Surrogate-model predictions

| Formula | Method | Remark | Work of separation per unit area [J/m2] |
|---|---|---|---|
| Im-3m K(110) on P4/nmm BiOBr(001) | estimated r²SCAN+rVV10 | this method failed a lab check: work of separation | 0.64 |
| Fd-3m LaRu2(111) on P63/mmc Zr(0001) | estimated r²SCAN+rVV10 | - | 2.84 |